Machine-learning estimates, not calculations

ML-HSE run on HfO4Zr [Pc], Hf-site Sb complexed with an O interstitial, ordered alloy finished: pair binding energy ((Sb(Hf)-O(i))[-3] from Sb(Hf)[-1] + O(i)[-2], isolated defects minus complex) = 0.34 eV
ML-estimated HSE run on α-quartz O2Si, O-site C complexed with Si-site Zn finished: pair binding energy ((C(O)-Zn(Si))[-3] from C(O)[-1] + Zn(Si)[-2], isolated defects minus complex) = -1.6 eV
ML-HSE run on sinoite (N2OSi2), N-site As complexed with O-site C finished: pair binding energy (neutral defects, isolated defects minus complex) = 0.94 eV
ML-predicted HSE run on 4H-SiC [P63mc], Sn on C's site next to Sn on C's site finished: pair binding energy (Fermi energy at the conduction band edge, isolated defects minus complex) = -0.48 eV
ML-estimated HSE run on periclase (MgO), Mg-site Al complexed with Mg-site Y finished: pair binding energy (Fermi energy at mid-gap, isolated defects minus complex) = -0.38 eV
surrogate HSE run on rutile (O2Ti), vacant O site complexed with an interstitial Be atom finished: pair binding energy ((Vac(O)-Be(i))[+4] from Vac(O)[+2] + Be(i)[+2], isolated defects minus complex) = 0.08 eV
ML-HSE run on hafnon (HfO4Si), vacant Hf site complexed with a vacant Si site finished: pair binding energy (Fermi energy at the conduction band edge, isolated defects minus complex) = -2.71 eV
surrogate HSE run on monoclinic ZrO2 [P21/c], As on Zr's site next to interstitial vanadium (V, which isn't a vacancy) finished: pair binding energy (neutral defects, isolated defects minus complex) = 2.54 eV